Surrogate-model predictions

* HfO2 [Pca21], lanthanum atom occupying a hafnium site next to tungsten in place of one hafnium atom: ML-predicted HSE06 (remark: shallow levels aren't counted) energy of the +2/+1 transition below the conduction band bottom 5.63 eV